Estimated by a model fitted to DFT

NbGa3(101)/LaPt2(100) interface / estimated r²SCAN+rVV10 / work of separation (WoS) 2.8 J m-2
TiW(111) [bcc (111)]/Co2MnSi(111) interface / estimated r²SCAN+rVV10 / work of separation (WoS) 5.03 J m-2
P6/mmm YGa2(0001) on P63/mmc Sr(0001) / estimated r²SCAN+rVV10 / work of separation (WoS) 2.19 J m-2
HfH2(101)/4H SiC(11-20) interface / estimated r²SCAN+rVV10 (remark: this method failed a lab check: work of separation) / work of separation (WoS) 2.49 J m-2
CuAu(101) on CoSi2(110) (fluorite structure) / estimated r²SCAN+rVV10 (remark: this method has passed no lab check, and failed one on pairs that react) / interfacial cleavage energy 2.65 J m-2
Sn(110)/KHoS2(10-14) interface / estimated r²SCAN+rVV10 (remark: this method failed a lab check: work of separation) / work of separation (WoS) 0.57 J m-2
Pr(0001)/cubic LaAlO3(110) interface / estimated r²SCAN+rVV10 (remark: this method failed a lab check: work of separation) / work of separation (WoS) 1.47 J m-2
Fm-3m Cu(100) on Im-3m W(110) / estimated r²SCAN+rVV10 / work of separation (WoS) 4.58 J m-2